Within ML-r²SCAN, amorphous Zr oxynitride with 43% N (remark: a learned potential made the glass) is found to have a static dielectric constant of 29.2.
Al$_8$GeO$_{14}$ (#26) was studied in ML-r²SCAN, where its electronic permittivity equals 2.73.
Within ML-HSE06 with spin–orbit coupling, the MgSeTe (Te content 25%)/In$_{0.625}$Al$_{0.375}$As$_{0.625}$Sb$_{0.375}$ interface on a (001) Zn$_{0.5}$Cd$_{0.5}$Te substrate (remark: this method failed a lab check) is found to have a hole barrier from the first layer into the second of -1.42 eV.
Within ML-r²SCAN, Cs$_2$CeIn$_2$Ag$_2$Br$_{14}$ (#39) is found to have a predicted band gap of 0.55 eV.
Within ML-r²SCAN, the (211) surface of ScRu3 (Pm-3m) is found to have a surface energy of 2.11 J/m².
amorphous Al$_9$Sb$_{27}$Se$_{64}$ was studied in ML-r²SCAN+D3 (remark: a learned potential made the glass), where its predicted gap without tail states equals 1.42 eV.
Within ML-r²SCAN+D3, amorphous As37Sb28Se35 (remark: a learned potential made the glass) is found to have a predicted gap without tail states of 1.27 eV.
Within ML-r²SCAN+rVV10 with HSE06 band edges, Si$_{\mathrm{P}}$ in Sr$_2$CaP$_2$ (#72) (in the growth that favours it most) (remark: further charges may be stable) is found to have a formation energy with Fermi level in mid gap of 1.15 eV.
Si0.34375Ge0.65625/Si0.59375Ge0.28125Sn0.125 on Si0.96875Ge0.03125(001) was studied in ML-HSE06 with spin–orbit coupling (remark: this method failed a lab check), where its hole barrier from the first layer into the second equals -0.03 eV.
Within ML-r²SCAN, Ba$_2$AcSbO$_6$ (10-11) (#148) (from the bulk band edges) is found to have an ionization potential of 3.26 eV.
Ag$_{16}$Ga$_{15}$BSe$_{24}$S$_8$ (1-10) (#1) was studied in ML-r²SCAN, where its surface energy equals 0.37 J/m².
V$_{\mathrm{O}}^{×}$ in Sm$_3$Co$_5$O$_{12}$ (#230) (O-rich) was studied in ML-r²SCAN, where its defect formation energy equals 3.94 eV.
Within ML-r²SCAN, Ba3O2(O2) (P-1) (at 300 K) is found to have an isotopically pure lattice thermal conductivity of 1.21 W/(m K).
Within ML-r²SCAN, V$_{\mathrm{Bi}}^{×}$ in BiZn$_2$SbO$_6$ (#146) (Bi-rich) is found to have a defect formation energy of 5.30 eV.
Within ML-r²SCAN, Co$_9$Cu$_4$Ni$_{10}$Pt$_5$ (#36) is found to have a predicted band gap of 0.00 eV.
ML BiOBr/1T-TaS$_2$ was studied in ML-r²SCAN+rVV10 with HSE06 band edges (remark: this method failed a lab check), where its electron barrier equals 0.42 eV.
Within ML-r²SCAN, Ni and Mn on each other's sites in Ni2MnSn (Fm-3m) (charge: 0) is found to have an energy to exchange two nearby atoms of 0.55 eV.
ThNi$_2$(10-10)/SnTe(100) was studied in ML-r²SCAN+rVV10 with HSE06 band edges (remark: this method failed a lab check), where its electron barrier equals 0.46 eV.
Be2MnF6 (C2/c) was studied in ML-r²SCAN+U, where its energy of formation equals -3.34 eV per atom.
Within ML-r²SCAN, the (2-1-13) surface of Mg8ZrAs6 (R-3) is found to have a work function of 3.62 eV.
Within ML-r²SCAN+U+rVV10, RhVMoO$_7$ (#2) (remark: without LO-TO splitting) is found to have a top optical phonon of 978 cm⁻¹.
Ca$_2$Ir$_3$Sn$_2$ (#160) was studied in ML-r²SCAN, where its predicted band gap equals 0.00 eV.
SnTa$_3$(PO$_4$)$_6$ (#146) was studied in ML-r²SCAN, where its hole mass equals 9.2 m_e.
SrLi$_2$BeCl$_6$ (#115) was studied in ML-r²SCAN, where its energy of formation equals -2.16 eV per atom.
Within ML-r²SCAN, Na$_2$SrW$_2$O$_8$ (01-15) (#148) is found to have an ionization potential of 7.39 eV.
Within ML-HSE06 with spin–orbit coupling, Si0.6875Ge0.3125/Si0.875Ge0.125 on Ge(110) (remark: this method failed a lab check) is found to have an electron barrier from the first layer into the second of -0.12 eV.
PdGa on top of β-Ga$_2$O$_3$(-201) was studied in ML-r²SCAN, where its interface energy equals 1.41 J/m².
Within ML-r²SCAN+rVV10 with HSE06 band edges, the Pt$_3$Sn(111)/KMgF$_3$(110) interface is found to have an electron barrier of 3.93 eV.
Pt(001) on YAlO3(100) (orthorhombic perovskite structure) was studied in ML-r²SCAN+rVV10 (remark: this method failed a lab check), where its work of separation equals 1.57 J/m².
Within ML-r²SCAN, Al-doped Mo at 450 K is found to have a free energy of segregation to grain boundaries of -0.25 eV.
Nb$_3$Pt on top of ZnO(0001) was studied in ML-r²SCAN with HSE06 band edges (remark: this method failed a lab check), where its electron barrier equals -0.68 eV.
Within ML-r²SCAN+rVV10, cubic ZnS(110)/SiS$_2$(010) (remark: this method failed a lab check) is found to have a work of separation of 0.19 J/m².